Predictions of a model fitted to DFT for possibly hypothetical materials:

compound & space group & theory & remark & estimated VBM–CBM gap [eV] \\
\hline
La2InBi4 & P-4m2 & ML-HSE06 & - & 0.00 \\
Mn3TePb3O12 & P-3 & ML-HSE06 & - & 2.26 \\
Sc7In24SbS48 & R3 & ML-HSE06+D3 & - & 1.47 \\
Ca6FeCoO8 & P4mm & ML-HSE06 & - & 2.41 \\
NaInSnO4 & Pmc2_1 & ML-HSE06 & - & 3.44 \\
Li7Al7Si3Sn8 & Cm & ML-HSE06 & - & 0.49 \\
La2RhGe6 & P-3m1 & ML-HSE06 & - & 0.00 \\
P10H8Br2CdN2 & Pban & ML-HSE06 & - & 3.33 \\
Cd7Be8SnO16 & I-4 & ML-HSE06 & - & 1.09 \\
CaSn3Se4Cl18F6 & Cm & ML-HSE06 & - & 3.13 \\
CaTeO3·H2O & P2_1/c & ML-HSE06 & - & 5.28 \\
MgCu2HgSn2 & P-4m2 & ML-HSE06 & - & 0.00 \\
Cs2RbNiBr6 & I4/mmm & ML-HSE06 & - & 0.96 \\
Zn2Ga2O5 & I4/mmm & ML-HSE06 & - & 2.50 \\
NiCo4(TeO3)4F2 & C2/c & ML-HSE06+D3 & - & 4.01 \\
CuFeRh2O5 & Cmcm & ML-HSE06 & - & 1.80 \\
Zn4SnAs4 & P-43m & ML-HSE06 & - & 0.10 \\
CuCo4InSe8 & P2_1/m & ML-GW (G0W0 from r²SCAN) & - & 0.38 \\
InAl4As5 & I41/a & ML-HSE06 & - & 2.09 \\
Nd2Gd2PtO7 & P-1 & ML-HSE06 & 4f levels left out & 3.24 \\
RbZnCl3 & Cmcm & ML-DD-r²SCANH with spin-orbit coupling & - & 7.55 \\
Sc4GeSe3 & Cmmm & ML-HSE06 & - & 0.00 \\
Na2LiInGa2Ge3S12 & I-4 & ML-DD-r²SCANH with spin-orbit coupling & - & 4.31 \\
Cs5Nb2S4H9 & Immm & ML-HSE06 & - & 2.71 \\
K2Zn2O3 & P2_1/c & ML-DD-r²SCANH with spin-orbit coupling & - & 4.44 \\
C30H28N6NiO4S2 & P-1 & ML-HSE06 & - & 3.26 \\
SrMnOS & Pnma & ML-DD-RSH-CAM with spin-orbit coupling & - & 4.55 \\
Na4AlSe3 & C2/m & an ML model of an optimally tuned hybrid with spin-orbit coupling & - & 3.77 \\
Be4AlInCu2S8 & P212121 & ML-HSE06 & - & 3.07 \\
In4C4PH12BrF12 & F-43m & ML-GW (G0W0 from HSE06) & - & 3.65 \\
Mo3WSe2S6 & P6_3/mmc & ML-HSE06 & - & 1.24 \\
GdY3O6 & Pmmn & ML-HSE06 & - & 5.18 \\